At the ML-r²SCAN+rVV10 level, Fm-3m barium sulfide (100) grown on Pnma AlO<sub>2</sub>H(100) (remark: this method failed a lab check) shows a work of separation per unit area of 0.45 J/m².
At the ML-r²SCAN+rVV10 level, the PbYS (110) surface [P4/nmm] shows a surface energy σ of 0.74 J/m².
At the ML-r2SCAN level, Ba<sub>12</sub>ZnCd<sub>7</sub>Sn<sub>8</sub>N<sub>24</sub> [C2/c] shows a static dielectric constant κ of 25.1.
At the ML-PBE0 level, BaCaGaTaO<sub>6</sub> [F-43m] (remark: without LO-TO splitting) shows a highest-frequency Γ mode without LO–TO splitting of 863 cm-1.
At the ML model of a dielectric-dependent hybrid + spin-orbit coupling level, the BiIn<sub>0.75</sub>Lu<sub>0.25</sub>O<sub>3</sub>–lead metastannate heterointerface, coherently strained to (001)-oriented KNbO<sub>3</sub> (remark: this method failed a lab check) shows a band offset VBM(BiIn<sub>0.75</sub>Lu<sub>0.25</sub>O<sub>3</sub>) − VBM(PbSnO<sub>3</sub>) of 0.37 eV.
At the ML-r²SCAN+rVV10 level, Hg<sub>3</sub>Mo<sub>2</sub>As<sub>4</sub>H<sub>2</sub>S<sub>5</sub> [P3m1] shows an estimated VBM–CBM gap of 0.75 eV.
At the ML-r2SCAN level, amorphous SiO<sub>2</sub>/HfO<sub>2</sub> with a mixed-oxide dipole layer (50% Eu, 50% Sc) (remark: a learned potential made the glass; this method failed a lab check; the HfO2 is largely crystalline) shows a change in threshold voltage of -0.275 V.
According to ML-PBEsol, Nd<sub>2</sub>S<sub>3</sub> [I222] has a rigidity modulus of 31.7 GPa.
According to ML-r2SCAN, the Zn (111) surface [Fm-3m] has a r²SCAN adsorption energy of NH<sub>3</sub> of -0.40 eV.
According to ML-r2SCAN, Gd<sub>2</sub>RuO<sub>6</sub> [C2/c] has a CBM effective mass of 10.8 mₑ.
At the ML-r2SCAN level, glassy Al<sub>0.92</sub>Te<sub>0.08</sub>O<sub>1.54</sub> (remark: a learned potential made the glass) shows a low-frequency dielectric constant of 9.2.
According to ML-DD-r²SCANH, Ba6LiAl4Tl3Cd2O16 [P-1] has an estimated VBM–CBM gap of 4.38 eV.
According to ML-r2SCAN, the (013) surface of VCr2SiB5 [Pmm2] has a WF of 4.73 eV.
According to ML-r2SCAN, the Mo<sub>3</sub>Ga (110) surface [Fm-3m] has a WF of 4.64 eV.
According to ML-r²SCAN+rVV10, P4/nmm barium hydride iodide (001) grown on I4/mmm Ca<sub>4</sub>Sb<sub>2</sub>S(001) (remark: this method failed a lab check) has a work of separation per unit area of 0.39 J/m².
According to ML-r2SCAN, the CaLi<sub>2</sub>GeTe<sub>4</sub> (013) surface [I222] has an ionization energy of 5.21 eV.
At the ML-r2SCAN level, CsTa2O4(PO4) [C2/m] shows a rigidity modulus of 38.5 GPa.
At the ML-r2SCAN level, RhAs on AlGaN2(10-10) shows an interfacial energy of 1.89 J/m².
At the ML-r²SCANh level, Ba<sub>13</sub>Se<sub>9</sub>S<sub>3</sub> [R3] shows a formation enthalpy of -2.32 eV per atom.
At the ML-r2SCAN level, Hf<sub>2</sub>ZrSnN [I4/mmm] shows a room-temperature resistivity of 58 μΩ-cm.
At the ML-r2SCAN level, erbium monosilicide on cadmium sulfide (0001) shows an interfacial energy of -1.69 J/m².
At the ML-HSE06 level, Yb<sub>6</sub>Cu<sub>23</sub> [Fm-3m] shows an estimated VBM–CBM gap of 0.00 eV.
At the ML-r²SCAN+rVV10 with HSE06 band edges level, Sc(0001) on Al2O3(0001) (corundum structure) shows an electron Schottky barrier of 3.24 eV.
At the ML-HSE06 + spin-orbit coupling level, the AlGaAs (Al content 87.5%)–In<sub>0.3125</sub>Al<sub>0.6875</sub>As<sub>0.75</sub>Sb<sub>0.25</sub> heterointerface, coherently strained to (001)-oriented ZnSe<sub>0.875</sub>Te<sub>0.125</sub> (remark: this method failed a lab check) shows a band offset VBM(Al<sub>0.875</sub>Ga<sub>0.125</sub>As) − VBM(In<sub>0.3125</sub>Al<sub>0.6875</sub>As<sub>0.75</sub>Sb<sub>0.25</sub>) of -0.67 eV.